Estimated by a model fitted to DFT

ML-estimated r2SCAN+rVV10 predicts that P213 CoSi(110) on P63/mmc Ho(10-11) has a work of separation of 3.4 J/m². ML-estimated r2SCAN+rVV10 predicts that Cmcm YGe(001) on Fm-3m Ac(100) has a work of separation of 1.6 J/m².